formula, symmetry, case, method, remark, result
Bi3MgAg3Se8, R-3m, -, ML-r²SCAN, -, plasma energy ħω_p 2.3 eV
Al4CuTi, No. 139, (001) surface plane, ML-r²SCAN, -, electron work function 4.3 eV
amorphous Si21Nb10S55Te14, -, -, ML-r2SCAN with HSE06's shift, a learned potential made the glass; this method failed a lab check, estimated Eg (Tauc) 1.3 eV
Ba2SbGa2, No. 12, -, ML-r²SCAN, -, plasma energy ħω_p 1.9 eV
Ni2MgF6, No. 162, for T = 300 K, ML-r2SCAN+U, -, kL (no isotope scattering) 12 W/(m K)
Zr3In2B4, P-3m1, -, ML-r²SCAN, -, formation energy -0.8 eV per atom
CeLaK2S4, No. 10, -, ML-r2SCAN+rVV10, -, me* 3 m0
Pd2IrIn4DyBa8, No. 107, -, ML-r²SCAN, -, compression modulus 24 GPa
Ga2PdSc8, No. 12, -, ML-r²SCAN, -, compression modulus 72 GPa
IrRu5V2, No. 8, -, ML-r²SCAN, -, formation energy -0.2 eV per atom
In0.25Ga0.75Sb/In0.4375Ga0.5625Sb on In0.25Al0.75Sb(001), -, -, ML-HSE06 with spin–orbit coupling, this method failed a lab check, barrier height for electrons going from In0.25Ga0.75Sb to In0.4375Ga0.5625Sb 0.0 eV
V3B4(001) (Immm) contact to strontium carbonate (101) (Pnma), -, -, ML-r2SCAN+rVV10 with HSE06 band edges, this method failed a lab check, n-type SBH 1.3 eV